* orthorhombic OsBa2Cs3NF8 [#63]: ML-r²SCAN formation energy -2.9 eV/atom
* tetragonal Ba7SrB7Ru8C [#129]: ML-r²SCAN plasma frequency 2.2 eV
* monoclinic Hf2SeS3 [#12], (010) face, from the bulk band edges: ML-HSE ionization potential 6.5 eV
* hexagonal actinium tribromide [#176]: ML-HSE estimated band gap 5.2 eV